Estimates for ideal, clean interfaces

When Ta2B (101) [I4/mcm] grown on Sr2Ge (010) [Pnma] is calculated with ML-estimated r²SCAN+rVV10 (remark: this method failed a lab check: work of separation), the interfacial work of separation is 2.22 J/m^2.
We ran ML-estimated r²SCAN+rVV10 on LaSn3 (110) [Pm-3m] grown on AlTaO4 (010) [Pbcn] (remark: this method failed a lab check: work of separation) and found that its interfacial work of separation is 0.97 J/m^2.
When Ca (100) [Fm-3m] grown on Ca2Si (011) [Pnma] is calculated with ML-estimated r²SCAN+rVV10 (remark: this method failed a lab check: work of separation), the interfacial work of separation is 0.96 J/m^2.
We ran ML-estimated r²SCAN+rVV10 on NiGe (001) [Pnma] grown on MgH2 (100) [P4_2/mnm] (remark: this method failed a lab check: work of separation) and found that its interfacial work of separation is 1.17 J/m^2.
We ran ML-estimated r²SCAN+rVV10 on Ti3Al (0001) [P6_3/mmc] grown on TmAu (111) [Pm-3m] and found that its interfacial work of separation is 2.88 J/m^2.
When Fm-3m YSe(100) on I-42d AgAlSe2(101) is calculated with ML-estimated r²SCAN+rVV10 (remark: this method failed a lab check: work of separation), the interfacial work of separation is 0.88 J/m^2.
When P3221 SiO2(01-11) on Fm-3m KF(100) is calculated with ML-estimated r²SCAN+rVV10, the interfacial work of separation is 0.41 J/m^2.
When YGe (111) [Cmcm] grown on SrMg2Bi2 (10-11) [P-3m1] is calculated with ML-estimated r²SCAN+rVV10 (remark: this method failed a lab check: work of separation), the interfacial work of separation is 0.95 J/m^2.